# Estimates from a network trained on simulations for possibly hypothetical materials (not simulated directly)

Calculations on CaFe5Co3Ni3 (Pm-3m) with ML-DFT-r2SCAN yield an estimated bandgap energy of 0.00 eV.